Crystal  Space group  Case  Functional  Result
Ag2MgSiSe2S2  C2  at 300 K  ML-r2SCAN  κ_L (isotopically pure) 0.62 W/m-K
Ga2Cr4O9  P-3c1  at 300 K  ML-r2SCAN  κ_L (isotopically pure) 19.9 W/m-K
Pa3Rh3Sb4  I-43d  temperature: 300  ML-r2SCAN  isotope-pure κ_ph at T = 300 K, averaged over directions (BTE, r2SCAN) 2.77 W/m-K
CrPSe3  Pnma  temperature: 300  ML-r2SCAN+rVV10  isotope-pure κ_ph at T = 300 K, averaged over directions (BTE, r2SCAN) 4.5 W/m-K